# A fitted model's guesses for possibly hypothetical materials

ML-r2SCAN+rVV10 run on trigonal Au2 Bi3 Se1 (P3̄m1, trigonal) finished: predicted band gap Eg = 0.00 eV
ML-r²SCAN run on monoclinic Ba2 Ir1 Se6 Si1 (P2₁, monoclinic) finished: predicted band gap Eg = 0.07 eV
ML-r²SCAN run on cubic O12 Sr3 Te2 Zn3 (Ia3̄d, cubic) finished: predicted band gap Eg = 2.79 eV
ML-r²SCAN run on Co2CN2 (I-4m2) finished: predicted band gap Eg = 0.00 eV